Approximate values from a learned model for materials that may not exist (not calculations)

At the ML-r2SCAN level, the (001) surface of Rb4Sr6GeSb8S22 (P42/nmc) shows a valence band maximum below the vacuum level of 4.89 eV. At the ML-r2SCAN+rVV10 with HSE06 band edges level, the Ba4Sb2O (001)/orthorhombic BiVO4 (010) interface shows a valence band discontinuity ΔE_v (positive if higher in Ba4Sb2O) of 3.33 eV. At the ML-r2SCAN level, PdNb2Te6 (C2/m) shows a formation enthalpy of -0.46 eV/atom. At the ML-HSE06 level, AgYSrSe2S(0 1 1) (Cmcm) (from the bulk band edges) shows a valence band maximum below the vacuum level of 6.03 eV. According to ML-r2SCAN, Lu24Sr11BaO48 (Imm2) (remark: without LO-TO splitting) has a maximum zone-center phonon frequency (no LO-TO splitting) of 657 1/cm. According to ML-r2SCAN, LaS2H (P21/m) has an effective mass (holes) of 0.96 m_0. At the ML model of a dielectric-dependent hybrid + spin-orbit coupling level, LaGa0.75Sc0.25O3/SrHfO3, strained to PrScO3 (001) (remark: this method failed a lab check) shows a conduction band discontinuity ΔE_c (positive if higher in SrHfO3) of -0.34 eV. At the ML-r2SCAN level, Ca8MgAg3Ge12Au16 (P3) shows a shear modulus μ of 26.3 GPa. According to ML-r2SCAN, YB3O6 (C2/c) has a static dielectric constant ε_0 of 8.4. At the ML-r2SCAN+rVV10 level, C8H5F3O2(1 0 0) (P21/c) (from the bulk band edges) shows a valence band maximum below the vacuum level of 5.92 eV. According to ML-r2SCAN, Mn2Nb4Ge3C3 (P-43m) has a plasma energy of 2.58 eV. At the ML-r2SCAN level, B2CN2 (P3m1) shows a B_0 of 352 GPa. At the ML-r2SCAN level, amorphous 72.6TiO2–27.4Al2O3 (mol%) (remark: a learned potential made the glass) shows a dielectric constant κ (static) of 19.2. According to an ML model of a dielectric-dependent hybrid + spin-orbit coupling, β-Al0.5In0.25Ga1.25O3/β-(Al0.375Ga0.625)2O3, strained to β-Al0.25In0.25Ga1.5O3 (010) (remark: this method failed a lab check) has a conduction band discontinuity ΔE_c (positive if higher in β-Al0.75Ga1.25O3) of 0.50 eV. According to ML-HSE06, Li in an interstitial position (Li_i) in ZrS2 (R-3m) (remark: further charges may be stable) has a (0/+) CTL above the VBM of 1.64 eV. At the ML-r2SCAN level, AlGa4Zn3La2 (P-4m2) shows a plasma energy of 3.97 eV.